Neural-network predictions for materials that may not exist

[ML-HSE] cubic Pb₂IrCr₂Ca₆Se₁₃ [P2₁3]: optical dielectric constant = 8.1
[ML-HSE] orthorhombic MnBiS₂H [Pnma]: optical dielectric constant = 8.00
[ML-r2SCAN+U and HSE06] monoclinic V₂AlNb₂YO₁₂ [C2/m]: optical dielectric constant = 4.55
[ML-HSE] orthorhombic ZrY₂Se₅ [Pnma]: optical dielectric constant = 9.0